Output of a DFT surrogate for possibly hypothetical materials:

formula; space group; theory; Young's modulus [GPa]
trigonal Ag4MoPd2Pt21; P31m, no. 157; ML-r2SCAN; 193
Ba2CaN2; Pnma; ML-r²SCAN+rVV10; 50
cubic YScBePt2; Fd-3m, no. 227; ML-r2SCAN; 89
PtNiB2; Pmc21; ML-r2SCAN; 238
rhombohedral Pd3PtF8; R-3, no. 148; ML-r²SCAN+rVV10; 43
Mg6Sb2PN; P-1; ML-r2SCAN; 98
Sc2Rh3Al; P-3m1; ML-r2SCAN; 213
RbTi2O2P; P-3m1; ML-r2SCAN; 154